Surrogate-model predictions

Calculations on Pm-3m TmMg(110) on R-3m Sb(0001) with ML-estimated r2SCAN+rVV10 yield a work of separation W_sep of 1.53 J/m^2.